Estimates for ideal, clean interfaces

| Formula | Theory | Remark | Ideal work of separation [J/m2] |
|---|---|---|---|
| cubic ErAuSn(110) covered by cubic Sc2O3(110) | estimated r²SCAN+rVV10 | - | 1.7 |
| cubic LiCl(100) covered by hexagonal Ta5N6(10-10) | estimated r²SCAN+rVV10 | this method failed a lab check: work of separation | 1.2 |
| cubic K2Pt(111) covered by cubic ZrRu(111) | estimated r²SCAN+rVV10 | this method failed a lab check: work of separation | 1.9 |
| trigonal SrZn2P2(0001) covered by cubic GaSb(110) | estimated r²SCAN+rVV10 | - | 0.4 |
| P63/mmc Hf(0001) on P21/c Ca3WO6(010) | estimated r²SCAN+rVV10 | this method failed a lab check: work of separation | 3 |
| cubic Si(100) covered by cubic VN(100) | estimated r²SCAN+rVV10 | this method failed a lab check: work of separation | 1.6 |
| rhombohedral Sr2NI(10-14) covered by tetragonal Hf5Te4(110) | estimated r²SCAN+rVV10 | this method failed a lab check: work of separation | 0.6 |
| Fm-3m Na2Se(111) on P63/mmc BaAgSb(0001) | estimated r²SCAN+rVV10 | - | 0.7 |
| tetragonal MgH2(101) covered by cubic CuI(110) | estimated r²SCAN+rVV10 | - | 0.5 |
| P63/mmc BaAgP(10-10) on Fd-3m Si(100) | estimated r²SCAN+rVV10 | - | 1.6 |
| trigonal GaPO4(0001) covered by tetragonal Pt3Ge(101) | estimated r²SCAN+rVV10 | this method failed a lab check: work of separation | 1.6 |
| P63/mmc NbSe2(0001) on R3m GeTe(11-20) | estimated r²SCAN+rVV10 | this method failed a lab check: work of separation | 0.4 |
| L12 VIr3(111) covered by hexagonal MoC(10-10) | estimated r²SCAN+rVV10 | - | 5.3 |
| Cmcm ScSi(010) on Fm-3m BaTe(100) | estimated r²SCAN+rVV10 | this method failed a lab check: work of separation | 0.6 |
| tetragonal Zr2Si(101) covered by hexagonal Ta2AlC(0001) | estimated r²SCAN+rVV10 | - | 4.1 |
| P-AuBr(001) covered by orthorhombic Sr3Sn2O7(100) | estimated r²SCAN+rVV10 | - | 0.3 |